Predictions of a model fitted to DFT for known or invented materials

With ML-r²SCAN, we obtain for Sr₃La₃GaGeRu₃ [P4/mmm, No. 123] an average interband ε₂ between 800 and 2500 nm of 28.1.

With ML-r²SCAN, we obtain for InRe₃Ni₃Mo [Amm2, No. 38] an average interband ε₂ between 800 and 2500 nm of 51.7.